ML-r2SCAN meta-GGA gives magnesium molybdate [C2/m, monoclinic] an εs of 7.3.